Machine-learning estimates, not calculations

Calculations on the Fe–Li complex (Feᵢ–Liᵢ) in cubic scandium(III) oxide (Ia-3) with estimated DFT-HSE06 (remark: shallow levels aren't counted) yield a transition level above valence band (+4/+3) of 1.25 eV. Calculations on As on Zn's site next to S on O's site in wurtzite ZnO (P63mc) with ML-predicted DFT-HSE06 (remark: shallow levels aren't counted) yield a transition level above valence band (+2/+1) of 1.3 eV.